Surrogate-model predictions

Compound; Theory; Remark; W_sep [J/m^2]
P4/mmm FeNi(001) on Fm-3m PbTe(110); ML-r2SCAN+rVV10; this method failed a lab check: work of separation; 1.36
P4/mbm Hf3Ge2(111) on Cmcm ScGe(001); ML-r2SCAN+rVV10; -; 2.79
Co-terminated FeSi-type CoSi(111) covered by Os(0001); ML-r2SCAN+rVV10; this method has passed no lab check, and failed one on pairs that react; 4.07
Fm-3m Al(111) on I4/mmm VNi3(101); ML-r2SCAN+rVV10; -; 4.28
Li3NbO4(100) with a TiB2(10-12) overlayer; ML-r2SCAN+rVV10; this method failed a lab check: work of separation; 1.88
Ti3AlN(100) with a CrB(010) overlayer; ML-r2SCAN+rVV10; -; 6.33
Sr-terminated orthorhombic perovskite-type SrHfO3(101) covered by K(110); ML-r2SCAN+rVV10; this method failed a lab check: a work of adhesion's change between two substrates; 0.33
KLaTe2(01-12) with a ScB2(10-11) overlayer; ML-r2SCAN+rVV10; this method failed a lab check: work of separation; 0.86
HfW2(100) with a TiRu(111) overlayer; ML-r2SCAN+rVV10; -; 5.11
AgScO2(01-12) with an AlTaO4(010) overlayer; ML-r2SCAN+rVV10; -; 1.54
Ag(110) with a SrGa4(101) overlayer; ML-r2SCAN+rVV10; -; 1.87
NbBO4(110) with a LaMg3(111) overlayer; ML-r2SCAN+rVV10; this method failed a lab check: work of separation; 2.34
ZnRh2O4(110) with a BaBiO3(111) overlayer; ML-r2SCAN+rVV10; -; 2.39
CsPbF3(100) with a ThRh3(110) overlayer; ML-r2SCAN+rVV10; this method failed a lab check: work of separation; 1.7
CdSnP2(100) with a ScPt3(100) overlayer; ML-r2SCAN+rVV10; this method failed a lab check: work of separation; 2.86
MgAu(110) with a WC(10-10) overlayer; ML-r2SCAN+rVV10; -; 2.35
Pmmn Cu3Al(001) on Pmn21 AgCd2GaS4(010); ML-r2SCAN+rVV10; this method failed a lab check: work of separation; 1.16
Co2MnSi(211) with a ScGe(010) overlayer; ML-r2SCAN+rVV10; -; 3.19
Fm-3m Ag(110) on R-3m LiCoO2(10-14); ML-r2SCAN+rVV10; this method failed a lab check: work of separation; 1.16
TmIn3(100) with a Nb2GaC(10-10) overlayer; ML-r2SCAN+rVV10; -; 1.97
Fm-3m Na2O(111) on I4/mmm Tb2O2Te(101); ML-r2SCAN+rVV10; -; 1.07
B-terminated aluminium diboride-type NbB2(0001) covered by In(101); ML-r2SCAN+rVV10; this method has passed no lab check, and failed one on pairs that react; 1.79
Ti3SiC2(0001) with a Re(10-10) overlayer; ML-r2SCAN+rVV10; -; 5.67
Pnma SrRuO3(010) on P63/mmc Ru(10-11); ML-r2SCAN+rVV10; -; 3.38
Fd-3m TiW(100) [bcc (100)] on P63cm YInO3(10-10); ML-r2SCAN+rVV10; this method failed a lab check: work of separation; 2.87
AuSn4(001) with a Sn(110) overlayer; ML-r2SCAN+rVV10; -; 0.98
Cu3NbS4(100) with a MgPd(100) overlayer; ML-r2SCAN+rVV10; this method failed a lab check: work of separation; 1.3
SiSe2(010) with a TiN(100) overlayer; ML-r2SCAN+rVV10; this method failed a lab check: work of separation; 0.49
Pm-3m LaMg(111) on Pm-3m ZrIr3(111); ML-r2SCAN+rVV10; -; 3.72
SrHg(110) with an Ag(111) overlayer; ML-r2SCAN+rVV10; -; 1.66
P-4m2 Ga2AsP(100) [zincblende (110)] on Pnna BiNbO4(010); ML-r2SCAN+rVV10; -; 0.48
hexagonal Co(0001) with a TiAl(110) overlayer; ML-r2SCAN+rVV10; -; 4.1